Machine-learning estimates, not calculations

| Compound | Method | Remark | Work of separation [J/m²] |
|---|---|---|---|
| trigonal HfTe2(0001) on a cubic LaPb3(111) substrate | ML-predicted r2SCAN+rVV10 | - | 0.55 |
| TaN(11-20) [P-62m] on a cubic BaMoO3(100) substrate | ML-predicted r2SCAN+rVV10 | - | 2.2 |
| orthorhombic InS(100) on an orthorhombic LaCrO3(100) substrate | ML-predicted r2SCAN+rVV10 | - | 0.93 |
| I4/mcm Mo5Si3(101) on Ibam SiS2(100) | ML-predicted r2SCAN+rVV10 | this method failed a lab check: work of separation | 1.17 |
| P4/mbm Hf3Si2(100) on Fm-3m KBr(100) | ML-predicted r2SCAN+rVV10 | this method failed a lab check: work of separation | 0.62 |
| hexagonal LaZn5(0001) on a tetragonal Pt3Ge(101) substrate | ML-predicted r2SCAN+rVV10 | - | 3.6 |
| cubic ScB12(110) on an orthorhombic CaTiO3(100) substrate | ML-predicted r2SCAN+rVV10 | this method failed a lab check: work of separation | 2.63 |
| orthorhombic YCuS2(100) on an orthorhombic SrZrO3(010) substrate | ML-predicted r2SCAN+rVV10 | - | 1.15 |
| hexagonal Ru2B3(10-12) on a cubic LuS(100) substrate | ML-predicted r2SCAN+rVV10 | - | 2.61 |
| cubic TiN(100) on a monoclinic AlNbO4(110) substrate | ML-predicted r2SCAN+rVV10 | this method failed a lab check: work of separation | 1.24 |
| Pm-3m Ba3SnO(111) on F-43m GaAs(111)B | ML-predicted r2SCAN+rVV10 | this method failed a lab check: work of separation | 2 |
| hexagonal Cd(10-11) on a cubic MgPd(110) substrate | ML-predicted r2SCAN+rVV10 | - | 1.89 |